Surrogate-model predictions for known or invented materials:

Within ML-HSE06 on a learned potential's paths, B vacancy hopping in GdCr3B4O12 [R32, No. 155] (ion charge: 2, path: the easiest) is found to have a migration energy ΔEm of 2.34 eV.

Within ML-r2SCAN, amorphous Te–O–N (39.3 at.% Te, 24.9 at.% O and 35.8 at.% N) (remark: a learned potential made the glass) is found to have a static dielectric constant of 22.7.